Surrogate-model predictions

| Formula | Symmetry | System | Method | Remark | Result |
|---|---|---|---|---|---|
| monoclinic zirconium(IV) oxide | P21/c | complex formed by a Ba-on-Zr substitution and a F-on-O substitution (BaZr–FO) | ML-HSE06 | shallow levels aren't counted | (+/2+) double donor level above the valence band 0.51 eV |
| alpha-Al2O3 | R-3c | Cl on O's site next to Nb on Al's site | ML-predicted HSE06 | shallow levels aren't counted | (0/+) donor level above the valence band 6.39 eV |
| GaN (gallium mononitride) | - | complex formed by an Ag-on-Ga substitution and a Li-on-Ga substitution (AgGa–LiGa) | ML-estimated HSE06 | shallow levels aren't counted | (4-/3-) transition level above the valence band 2.92 eV |
| diamond cubic Si | Fd-3m | S on Si's site next to vanadium (V, which isn't a vacancy) on Si's site | ML-HSE06 | shallow levels aren't counted | (0/+) donor level above the valence band 0.95 eV |
| h-BN | P63/mmc | Ga on B's site next to Re on B's site | surrogate HSE06 | shallow levels aren't counted | (2-/-) double acceptor level above the valence band 5.14 eV |
| diamond-cubic Ge | Fd-3m | Bi on Ge's site next to a vacancy of Ge | ML-predicted HSE06 | shallow levels aren't counted | (2-/-) double acceptor level above the valence band 0.42 eV |
| diamond (carbon) | - | complex formed by substitutional Al and a Fe interstitial (Al_C–Fe_i) | ML-estimated HSE06 | shallow levels aren't counted | (-/0) acceptor level above the valence band 4.7 eV |
| cubic yttrium sesquioxide | Ia-3 | complex formed by a Cl-on-O substitution and a Hf-on-Y substitution (ClO–HfY) | estimated HSE06 | shallow levels aren't counted | (+/2+) double donor level above the valence band 4.54 eV |
| InGaZnO4 | P2/m | K on Zn's site next to S on O's site, an ordered alloy | surrogate HSE06 | shallow levels aren't counted | (+/3+) transition level above the valence band 1.2 eV |
| 2H-WS2 | P63/mmc | Al on W's site next to Zn on W's site | surrogate HSE06 | shallow levels aren't counted | (2-/-) double acceptor level above the valence band 0.59 eV |
| HfSiO4 | I41/amd | Re on Hf's site next to S on O's site | ML-predicted HSE06 | shallow levels aren't counted | (5+/7+) transition level above the valence band 0.12 eV |
| c-diindium trioxide | - | complex formed by a Be-on-In substitution and a Ge-on-In substitution (BeIn–GeIn) | ML-estimated HSE06 | shallow levels aren't counted | (0/+) donor level above the valence band 0.96 eV |